Cs3Cu2ZnF9 [P-3m1] by ML-r2SCAN → spin polarisation at the Fermi level -100 %